Machine-learning estimates, not calculations

1. ferroelectric orthorhombic HfO2, S-Sc pair (S_{O}–Sc_{Hf}): surrogate HSE06 binding energy Eb (neutral pair from neutral constituents, > 0 is attractive) 1.34 eV